Rough figures, taken from calculations and perturbed at random.

Approximate r²SCAN puts the diffusion activation energy for Ta-vacancy-assisted migration of Ta-site Cu in bcc tantalum metal at about 3.75 eV.
System: a Ta/AlGaAs2(110) Schottky junction (remark: this method failed a lab check: a barrier's change between two contacts on one III–V crystal; this method failed a lab check: a barrier's change between two nitrides or other such compounds on Si or Ge); functional: approximate r2SCAN with HSE06 band edges; hole barrier height: about 0.81 eV.
Based on approximate HSE06, the binding energy of the complex (> 0 is attractive) for neutral pair from neutral constituents for the F–Si complex (F_{O}–Si_{Hf}) in monoclinic hafnia is estimated at about 1.49 eV.
The approximate HSE06 prediction for the binding energy of the complex (> 0 is attractive) for neutral pair from neutral constituents of the Nb–H complex (Nb_{Mo}–H_{i}) in 2H-molybdenum disulphide is 1.41 eV.
Going by approximate HSE06, the binding energy of the complex (> 0 is attractive) for neutral pair from neutral constituents for the Sc–vacancy complex (Sc_{Ce}–V_{O}) in ceria (cerium dioxide) (remark: a lower state of Sc_Ce–v_O(0) may be missing; a lower state of v_O(0) may be missing) should be 3.14 eV.
Using approximate r2SCAN+rVV10 with HSE06 band edges, we find that the conduction band discontinuity ΔEc (positive if higher in InGaP2) for InGaP2(001) [P-4m2] [zincblende (100)] deposited on SrN2O6(100) [Pa-3] is 0.4 eV.
With the approximate r²SCAN functional, the binding energy of the complex (> 0 is attractive) for (Si_{La}–Zr_{La})^{2-} from Si_{La}^{-} + Zr_{La}^{-} for the Si–Zr complex (Si_{La}–Zr_{La}) in hexagonal lanthana (P-3m1, #164) (remark: the host may rearrange around Si_La–Zr_La(-2)) works out to 0.65 eV.
According to approximate r²SCAN, the segregation energy from bulk Ge for Tl in place of Ge or Si at the interface of Ge on Si(110) (1.59×10¹⁴ per cm²) equals about -0.03 eV.
For a system consisting of In for Si in plane 1 (site 2, with 1 Ti, 1 Ge and 3 Si as neighbours) at a contact of amorphous Ti0.50(Si,Ge)0.50 on Si0.5Ge0.5, wide sample 9, the approximate r2SCAN (VASP, relaxed) E_seg relative to the bulk is -1.09 eV.
System: CaS(100) [Fm-3m] deposited on TaBO4(110) [I4_1/amd]; functional: approximate r2SCAN+rVV10 with HSE06 band edges; conduction band discontinuity ΔEc (positive if higher in CaS): about 0.97 eV.
For Os(0001) in contact with ζ-Fe2N-structured W2C(111), approximate r2SCAN+rVV10 gives the W_sep as about 4.51 J m⁻².
The table lists the approximate r2SCAN+rVV10 W_sep for Ir(111) in contact with rhenium diboride-structured ReB2(10−10) as about 4.9 J m⁻².
The approximate r²SCAN value of the transition level ε(+/2+) measured from the VBM for the vacancy–vacancy complex (V_{O}–V_{Si}) in hafnon (hafnium orthosilicate) (remark: v_O–v_Si(+2) can rearrange into a lower defect; the host may rearrange around v_O–v_Si(+2); the host may rearrange around v_O–v_Si(+1); v_O–v_Si can rearrange into a lower defect) is about 0.16 eV.
For the C–O complex (C_{Si}–O_{i}) in zinc-blende SiGe (chemically ordered alloy) (remark: C_Si–O_i(0) can rearrange into a lower defect; C_Si(0) can rearrange into a lower defect), approximate HSE06 gives the binding energy of the complex (> 0 is attractive) for neutral pair from neutral constituents as 0.2 eV.
The table lists the approximate HSE06 transition level ε(-/0) measured down from the CBM for Ag on Zn's site in wurtzite ZnO (P63mc) as about 1.6 eV.
The valence band discontinuity ΔEv (positive if higher in WSTe) for MoSeTe/WSTe bilayer (remark: this method failed a lab check: barrier for holes), according to approximate r2SCAN+rVV10 with HSE06 band edges, is about 0.38 eV.
